# A fitted model's guesses (not first-principles results)

At the ML-r2SCAN level, the silicon–vanadium anti-site defect pair in Fe2Si8Ti14V21 in Pmmm (charge: 0) shows an E_f (close antisite pair) of 0.0 eV.
At the ML-r²SCAN+rVV10 level, the vanadium–selenium anti-site defect pair in SeV in Pnma (charge: 0) shows an E_f (close antisite pair) of 7.2 eV.